Machine-learning estimates, not calculations

[surrogate r2SCAN+rVV10] film of ZrNi3(0001) (P63/mmc) on ZrB2(10-11) (P6/mmm): interfacial work of separation = 4.06 J m⁻²
[surrogate r2SCAN+rVV10] CuPd(110)/OsB2(110) (ruthenium diboride type) (remark: this method has passed no lab check, and failed one on pairs that react): interfacial work of separation = 3.6 J m⁻²
[surrogate r2SCAN+rVV10] film of ZrSi2(010) (Cmcm) on ScNiSb(110) (F-43m) (remark: this method failed a lab check: work of separation): interfacial work of separation = 2.43 J m⁻²
[surrogate r2SCAN+rVV10] film of RhSi(100) (P213) on NaI(100) (Fm-3m) (remark: this method failed a lab check: work of separation): interfacial work of separation = 0.7 J m⁻²
[surrogate r2SCAN+rVV10] film of ScRh3(100) (Pm-3m) on ZrGe(110) (Pnma): interfacial work of separation = 4.19 J m⁻²
[surrogate r2SCAN+rVV10] film of NiSi(011) (Pnma) on HgCdO2(11-1) (C2/m) (remark: this method failed a lab check: work of separation): interfacial work of separation = 2.39 J m⁻²
[surrogate r2SCAN+rVV10] film of Ga2AsP(001) (P-4m2) [zincblende (100)] on KI(100) (Fm-3m): interfacial work of separation = 0.28 J m⁻²
[surrogate r2SCAN+rVV10] film of Ni3P(100) (I-4) on BaAg2(121) (Imma): interfacial work of separation = 2.11 J m⁻²
[surrogate r2SCAN+rVV10] film of HfB2(10-11) (P6/mmm) on LiBr(110) (Fm-3m) (remark: this method failed a lab check: work of separation): interfacial work of separation = 0.59 J m⁻²
[surrogate r2SCAN+rVV10] film of Gd2BiO2(001) (I4/mmm) on BaF2(111) (Fm-3m) (remark: this method failed a lab check: work of separation): interfacial work of separation = 1 J m⁻²
[surrogate r2SCAN+rVV10] film of Ni2Si(100) (Pnma) on Tm2O2S(0001) (P-3m1) (remark: this method failed a lab check: work of separation): interfacial work of separation = 1.63 J m⁻²
[surrogate r2SCAN+rVV10] AgMg(110) on Sb2O3(100) (valentinite structure) (remark: this method failed a lab check: a work of adhesion's change between two substrates): interfacial work of separation = 0.3 J m⁻²
[surrogate r2SCAN+rVV10] film of AgScO2(0001) (R-3m) on CaZrO3(100) (Pnma): interfacial work of separation = 0.94 J m⁻²
[surrogate r2SCAN+rVV10] P63/mmc Tc(10-10) on P-6m2 MoP(0001): interfacial work of separation = 5.48 J m⁻²
[surrogate r2SCAN+rVV10] film of TiB2(0001) (P6/mmm) on BaAg2(011) (Imma): interfacial work of separation = 2.28 J m⁻²
[surrogate r2SCAN+rVV10] Zr(0001)/B-terminated W2B(001) (CuAl2 type) (remark: this method has passed no lab check, and failed one on pairs that react): interfacial work of separation = 4.72 J m⁻²